Estimated by a model fitted to DFT

According to surrogate HSE06, substitutional Fe on the Al sublattice next to an Al vacancy in alpha-Al2O3 [R-3c] (remark: shallow levels aren't counted) has a transition level for +3/+2 relative to the VBM of 0.09 eV.